ML MoSSe (S side down) contacted by Sb(01-12) | ML-r²SCAN+rVV10 with HSE06 band edges (remark: this method failed a lab check) | n-SBH: 0.2 eV